# ML estimates

With ML-r²SCAN+U+rVV10 and HSE06, we obtain for FeOI (Pmmn) a static k value of 14.6.
Calculations on Pb8Mn3Ti6Mg4Hf3O36 (P-1) with ML-DFT (r2SCAN) yield a static k value of 45.0.